At the ML-r2SCAN+rVV10 with HSE06 band edges level, the ZrC (100)–monolayer h-BN interface (remark: this method failed a lab check) shows an n-type Schottky barrier height of 2.40 eV.
At the ML-r2SCAN+rVV10 with HSE06 band edges level, the Ag (111)–monolayer Bi2Te3 interface (remark: this method failed a lab check) shows an n-type Schottky barrier height of -0.83 eV.